FeRh2Pt5 [I4/mmm, no. 139] by ML-r2SCAN → plasma energy ħω_p 4.87 eV
BiInSn6Te8 [P4_2/mmc, no. 131] by ML-r2SCAN → plasma energy ħω_p 1.84 eV
Sc4Ni6SnP2C7 [P-62m] by ML-r2SCAN → plasma energy ħω_p 2.82 eV
La5ZnSi2 [P-31m, no. 162] by ML-r2SCAN → plasma energy ħω_p 1.98 eV